Machine-learning estimates, not calculations

wurtzite AlN, substitutional Zn on the Al sublattice paired with a N interstitial | ML-predicted HSE06 | complex binding energy for total charge -1: 0.32 eV
HfO2 (space group Pca21), Si_O-F_i complex | ML-predicted HSE06 | binding energy (positive if they attract) (between neutral defects): 3.17 eV